Machine-learning estimates, not calculations

{"compound": "Hf0.5Zr0.5O2 in hafnia's polar orthorhombic form, with Hf and Zr in alternate (001) planes", "system": "Fe_Hf-Ta_Hf complex", "method": "ML-estimated HSE06", "pair binding energy at total charge +3 [eV]": -0.1}
{"compound": "Y2O3", "space_group": "Ia-3", "system": "B in interstitial configuration [+3], bixbyite", "method": "surrogate r2SCAN", "rate-limiting migration barrier [eV]": 2.06}